| formula | space group | system | functional | remark | result |
|---|---|---|---|---|---|
| AgMg8Pd2 | C2/m | - | ML-DFT (r2SCAN) | - | Drude plasma frequency 6.24 eV |
| LiZr2(PO4)3 | R-3c | P and Li on each other's sites, charge: 0 | ML-DFT (r2SCAN) | - | formation energy of a close antisite pair 6.08 eV |
| amorphous Ti57Te22Al21 oxide | - | - | ML-r2SCAN+rVV10 | a learned potential made the glass | ΔEf -2.78 eV/atom |
| Al(001) deposited on Sr2TiO4(001) | - | - | ML-r2SCAN+rVV10 | this method failed a lab check | work of separation 1.19 J/m2 |
| AlTl3Ge8Pd8 | R-3 | - | ML-DFT (r2SCAN) | - | E_form -0.27 eV/atom |
| Al2LiN3Zn | Pbca | - | ML-DFT (r2SCAN) | - | predicted band gap 2.94 eV |
| amorphous (SiO2)0.802(La2O3)0.18(Al2O3)0.018 | - | - | ML-hybrid DFT (HSE06) | a learned potential made the glass | predicted bandgap energy with band tails included 5.81 eV |
| HgYF5 | P-1 | - | ML-r2SCAN+rVV10 | - | effective hole mass 3.9 m0 |
| Rh(001) deposited on VSi2(11−21) | - | - | ML-r2SCAN+rVV10 | this method failed a lab check | work of separation 5.18 J/m2 |
| LiBaAs | P-6m2 | K on Ba's site | ML-hybrid DFT (HSE06) | further charges may be stable | charge-state transition level (0/−) referenced to the VBM 0.00 eV |
| K2O15Si6Sn | P-1 | - | ML-r2SCANh | - | predicted band gap 6.05 eV |
| amorphous La0.81Mg0.14Sr0.05O1.282N0.082 | - | - | ML-DFT (r2SCAN) | a learned potential made the glass | εs 25.3 |